Estimates, from a fitted model

# ML-estimated band gap [eV]; ML-estimated Debye temperature [kelvins]; ML-estimated thermal conductivity [W/m·K]
Ba3H4Br4N4O4, 4.16 188 1.04
Sr2GeO4, 5.08 401 2.61
Cu1.44Co0.56O, 1.80 273 4.05
Yb0.02Dy1.98Se5O13, 4.39 268 1.55
Ag2Sn3Sb2O7S3, 2.23 249 1.13
Ag3SBr0.88I0.12, 1.07 140 0.259
Cs0.4K0.6HfAgS3, 1.96 209 0.66
SbO2I, 2.08 211 3.18
Rb3Sb2Cl9, 2.80 167 0.50
Ru0.99As0.01O2, 0.61 581 30.6
Bi3Ga3P4O19, 4.01 403 2.08
RbAlTe2, 2.61 144 1.12
KGe2N3, 3.29 555 14.0
P2Co2Se2O11, 3.81 409 2.48
Sb2Te0.25S0.75Se2, 0.97 185 0.62
SrLa2Ti2.4Hf0.6O10, 3.53 459 1.35
K3N0.5P0.5, 0.97 189 1.19
Si2.6Ti0.4N4, 3.91 888 16.1
EuLiErS3, 2.04 289 1.81
RuSr3O5Br2, 1.35 267 1.71
AsBiS2O8, 3.93 283 1.47
Li0.44Ag0.56InSe2, 1.62 192 1.18
Sr2Ni0.9Zn0.1TeO6, 3.88 390 2.63
LiCuAlF6, 4.65 491 3.32